- amorphous Sr50S50 oxynitride with 35% N: ML-r²SCAN (remark: a learned potential made the glass) ΔE_form -2.14 eV per atom